- orthorhombic FeCu3Sr2 (Fmmm): ML-r2SCAN interband imaginary permittivity ε″ at 3 eV 7.9
- orthorhombic Al3CuRu2 (Cmmm): ML-r2SCAN R at λ = 650 nm 51.7 %
- monoclinic AlMnCuTe3 (Cm): ML-r2SCAN+rVV10 shifted to the HSE06 gap predicted absorption threshold measured from the band-gap energy 0.227 eV
- monoclinic In3AsTe3 (Cm): ML-r2SCAN+rVV10 predicted direct band gap with SOC 0.07 eV
- tetragonal Ru2NbTaLa (I-4m2): ML-r2SCAN interband imaginary permittivity ε″ at 2 eV 22.7
- triclinic Tl2Mn2PuIO12 (P-1): ML-HSE06 electronic zero-frequency reflectivity R(0) 0.138
- monoclinic ordered Y3AsTe0.5S1.5 (C2/m): ML-r2SCAN Fermi-surface rms average of vF 5.73 ×10⁵ m/s
- rhombohedral CuAgS2 (R-3m): ML-r2SCAN saturation magnetisation μ_0M_s 0.014 T
- monoclinic strontium magnesium molybdenum oxide (P2_1): ML-r2SCAN phonon contribution to the Helmholtz free energy (T = 200 K) 49.7 meV per atom
- monoclinic La4AgSn4Ge4Ir2Au (Cm): ML-r2SCAN interband imaginary permittivity ε″ at 5 eV 8.8
- monoclinic WO3F (P2_1/c): ML-r2SCAN+rVV10 density ρ 6.25 g cm⁻³
- trigonal PtLiNaCl6 (P312): ML-r2SCAN+rVV10 shifted to the HSE06 gap index of refraction at 589 nm for light polarized perpendicular to the c-axis 2.04
- Y15Ca4In (P4/mmm): ML-r2SCAN Q_LSP (−ε′/ε″) at 633 nm 0.38
- cubic trisilicon tetranitride (I-43d), at 300 kelvin: ML-r2SCAN percentage contribution of tunneling to thermal conductivity 0.7
- TiN(001) on top of V2O5(001) (shcherbinaite structure): ML-r2SCAN+rVV10 (remark: this method failed a lab check) θc 98 °
- Tl4Sb4TeS7 (P1): ML-r2SCAN and HSE06 maximum effective transverse piezoelectric coefficient e31,f 0.52 C/m²